Values estimated by a neural network for real and hypothetical materials.

[ML-r²SCAN] Zn2AlGePSe4 in I-4: bulk modulus B0 = 54 GPa